Approximate values from a learned model for known or invented materials.

At the ML-r²SCAN level, a-HfSiO4 with a V3Pt overlayer (remark: a learned potential made the glass) shows a W_sep (unrelaxed) of 1.90 J/m². According to ML-HSE, Mg2Ga2TeS4 (No. 164) has an estimated bandgap energy of 0.52 eV. According to ML-RPBE, the (211) surface of Y3Ga2Zn (P4132) has a H adsorption energy (RPBE) of -0.85 eV. According to ML-HSE06 + SOC, the junction between In0.5Al0.125Ga0.375As and In0.625Ga0.375As, (110) orientation, at the in-plane lattice constant of In0.5625Al0.4375P (remark: this method failed a lab check) has a ΔE_c (second layer relative to the first layer) of -0.21 eV. According to an ML model of the study of a defect (r2SCAN, against HSE06's band edges, with one trapped carrier's self-interaction removed), substitutional Al on the Si site in zinc silicate-IV (remark: further charges may be stable) has a defect formation energy (DFE) with E_F at the center of the band gap, under defect-favoring growth conditions of 1.51 eV. According to ML-r2SCAN+rVV10, amorphous Hf53Y30In17 oxynitride with 50% N (remark: a learned potential made the glass) has a Young's modulus of 129 GPa. At the ML-r²SCAN level, a-(Ta2O5)0.396(TiO2)0.561(Nb2O5)0.043 (remark: a learned potential made the glass) shows a static dielectric constant of 22.8. At the ML-r2SCAN+rVV10 level, As2MoSe6(001) surface (No. 12) shows a specific surface energy of 0.17 J/m². According to ML-r2SCAN+rVV10, the Sn(100)–single-layer phosphorene interface has a W_ad (unrelaxed) of 0.46 J/m². According to ML-r²SCAN, ZnIn2Se2S2(011) surface (No. 74) has a VBM depth below vacuum of 5.95 eV. According to ML-r²SCAN, Y5PdCu4 (No. 123) has an estimated bandgap energy of 0.00 eV. At the ML-r²SCAN level, ZrPt6In (P4/mmm) shows a heat of formation of -0.81 eV atom⁻¹. According to ML-r²SCAN, BaNb2GeSe2S2 (No. 152) (remark: without LO-TO splitting) has a top zone-centre optical mode of 380 cm^-1. According to an ML model of a dielectric-dependent hybrid + SOC, AgNbO3/Ba0.5Sr0.5Sn0.75Ge0.25O3 on AgTaO3(001) (remark: this method failed a lab check) has a ΔE_c (second layer relative to the first layer) of 0.09 eV. According to ML-r²SCAN, Sr2Ta24PbO42 (No. 55) has a valence-band hole effective mass of 6.7 m0. At the ML model of the study of adsorption in HSE06+D4 (starting from r2SCAN's structures) level, YCoSi(0001) surface (No. 154) shows an O adsorption energy (HSE06+D4) of -2.29 eV. According to an ML model of the study of adsorption in HSE06+D4 (starting from r2SCAN's structures), the (11-20) surface of Ti2PtGe2 (P-6m2) has an adsorption energy E_ads of CO calculated using HSE06 with the D4 dispersion correction of -1.85 eV. According to ML-r²SCAN, CaLa2RhO6 (P21/c) has a static dielectric constant κ of 22.5. At the ML-r²SCAN level, LiZn7Sb8F55 (No. 46) shows an average electron effective mass of 0.77 m0. According to ML-HSE, substitutional Sb on the Sn site in hafnium nickel tin (No. 216) (remark: further charges may be stable) has a (+/0) charge transition level above the VBM of 0.47 eV. According to ML-r²SCAN, K4In7P4S22 (P2/c) has a static dielectric constant κ of 10.2. According to ML-r2SCAN+rVV10, NaTaO3(010) with a Ni(111) overlayer (remark: this method failed a lab check) has a work of separation of 0.75 J/m². At the ML-r2SCAN+rVV10 with HSE06 band edges level, the TiN(100)–single-layer ZrS3 interface (remark: this method failed a lab check) shows an n-type Schottky barrier of 0.15 eV. At the ML-r2SCAN+rVV10 level, PtGe(001) grown on InSe(0001) [P-6m2] (remark: this method failed a lab check) shows a work of separation of 0.38 J/m². According to ML-r²SCAN, a-Si0.57Y0.43O1.11N0.45 (remark: a learned potential made the glass) has an E_form of -2.73 eV atom⁻¹. According to an ML model of a dielectric-dependent hybrid + SOC, the junction between β-Al0.5In0.25Ga1.25O3 and β-Al0.75In0.25GaO3, (−201) orientation, at the in-plane lattice constant of β-AlIn0.25Ga0.75O3 (remark: this method failed a lab check) has a ΔE_v (first layer relative to the second layer) of 0.10 eV. At the ML-HSE06 + SOC level, the junction between In0.1875Al0.5625Ga0.25As and AlAs, (110) orientation, at the in-plane lattice constant of InAs0.0625P0.9375 (remark: this method failed a lab check) shows a ΔE_v (first layer relative to the second layer) of 0.20 eV. According to ML-r²SCAN, Zr2MnSn3 (No. 194) has a compression modulus of 94 GPa. At the ML-r2SCAN+rVV10 level, CrWSiO8 (No. 20) shows a heat of formation of -2.23 eV atom⁻¹. At the ML-r²SCAN level, a dilute Sc solute in iridium (No. 225) shows a heat of solution ΔH_sol from the pure element of -2.41 eV. According to ML-HSE, LaV3O9(051) surface (No. 20) (from the bulk band edges) has a VBM depth below vacuum of 9.28 eV. According to ML-r²SCAN, La12Sc36Al3Cr12Ga (No. 99) has a heat of formation of -0.01 eV atom⁻¹.